Machine-learning estimates, not calculations

| formula | case | theory | energy gain upon B_Hf(-1) + Ta_Hf(+1) → B_Hf–Ta_Hf(0) [eV] |
|---|---|---|---|
| m-HfO2 | B_Hf-Ta_Hf pair | surrogate HSE06 | 0.55 |